Estimates, from a fitted model

For each compound: ML-estimated band gap [electron volts]; ML-estimated average atomic volume [Å³ per atom]; ML-estimated formation enthalpy [eV/atom]
Ge2P2Se6 is 1.83 24.9 -0.25
Ba3Cu3(IO4)4 is 2.23 16.83 -1.38
Cs2SnCl5.78Br0.22 is 4.44 31.1 -1.79
Lu0.71Er0.29VO4 is 3.65 12.99 -3.14
Rb3Na(WO4)2 [P-3m1] is 5.60 18.64 -2.33
Rb2GeHgTe4 is 1.07 35.3 -0.60
NaMgSbF [P4/nmm] is 1.18 20.3 -1.71
CsAg5S3 is 1.26 23.0 -0.39